Estimated by a model fitted to DFT

BN in F-43m, interstitial Au in the -1 charge state, zinc-blende / surrogate r2SCAN / diffusion barrier: 2.8 eV
corundum (Al2O3), Ge-on-Al substitution paired with the N_i defect at nearest-neighbour distance / ML-estimated HSE06 (remark: shallow levels aren't counted) / transition level above valence band (+1/0): 2.95 eV
wurtzite GaN, sodium on the gallium site next to an oxygen interstitial / surrogate HSE06 / binding energy for E_F pinned at the valence band's top: 1.58 eV
SnO2 in P42/mnm, Y migration by the vacancy mechanism, rutile, on Sn's site, paired with a vacancy of Sn, charge -5 / estimated HSE06 / long-range migration barrier: 2.74 eV
monoclinic HfO2 in P21/c, complex of La on the Hf site and a V_Hf vacancy / ML-estimated HSE06 (remark: shallow levels aren't counted) / location of ε(-3/-5) above the valence band edge: 2.56 eV
InGaZnO4 in P2/m, 1NN complex of Sc substituting for Zn with the K-on-Ga substitution, an ordered alloy / ML-estimated HSE06 / fixed-charge binding energy for K_Ga(0) + Sc_Zn(+1) → K_Ga–Sc_Zn(+1): 0.27 eV
beta-Ga2O3 in C2/m, Be replacing a Ga atom paired with an I atom occupying an O site / ML-estimated HSE06 (remark: shallow levels aren't counted) / +1/0 level relative to the VBM: 1.27 eV
B4 ZnO, O vacancy paired with an extra, interstitial Co atom / ML-estimated HSE06 (remark: shallow levels aren't counted) / transition level for +4/+3 relative to the VBM: 0.33 eV